A machine-learned model estimated all of the following values to approximate the stated functional; they are not calculations or measurements. Some random noise has been added.

For a system consisting of the H interstitial at the interface between VIr and Si(111) (remark: an idealized interface), the ML-r2SCAN solute segregation energy (energy with the dopant at its preferred interface site less that with it in the semiconductor) is -0.9 eV.
ML-r2SCAN | a single F interstitial sitting between the Nb3In film and the Si(111) surface (remark: an idealized interface) | interface segregation energy (referenced to the dopant inside the semiconductor, negative if the best interface site attracts it) | -1.14 eV
The ML-r2SCAN number for the segregation energy (negative when the best interface site is more stable than a site inside the semiconductor) of one Ni atom in an interstitial position located at the SiGe(110)/Zr2Si boundary (remark: an idealized interface) is -1.77 eV.
Estimated best-site segregation energy for Sb on the Si sublattice at the plane of contact between PtGe (MnP type) and Si(001) (remark: an idealized interface) (ML-r2SCAN): about -0.66 eV.
Density functional theory with ML-r2SCAN puts the dopant segregation energy for an interstitial Ru atom in the interfacial region of Hf5Sn3/SiGe(110) (remark: an idealized interface) at -3.7 eV.
In ML-r2SCAN, the segregation energy per dopant atom associated with the Ir (fcc)/Si(110) heterointerface hosting Al at an interstitial site (remark: an idealized interface) is -3.4 eV.
System: substitutional Bi where Ir2Si meets Ge(001) (remark: an idealized interface); functional: ML-r2SCAN; dopant segregation energy: -1.7 eV.
For interstitial Pt at the interface of SiGe(110) with an overlayer of PtSi (remark: an idealized interface), ML-r2SCAN gives the bulk-to-interface transfer energy (dopant energy at the best interface site minus that in the semiconductor) as about -1.89 eV.
In ML-r2SCAN, the best-site segregation energy (interface minus semiconductor interior) associated with an extra Pt atom between lattice sites at the Ta2AlC/Si(111) interface (remark: an idealized interface) is about -1.99 eV.
With exchange and correlation described by ML-r2SCAN, the interface segregation energy (referenced to the dopant inside the semiconductor, negative if the best interface site attracts it) for a substitutional C atom at the SiGe3(001) face beneath a layer of amorphous Hf0.7Ga0.3O1.85 (remark: an idealized interface; a learned potential made the glass) is -1.0 eV.
For the solute segregation energy (energy with the dopant at its preferred interface site less that with it in the semiconductor) for the In_Si substitutional defect located at the Si(001)/Rh3Se8 boundary (remark: an idealized interface), the ML-r2SCAN value is about -1.9 eV.
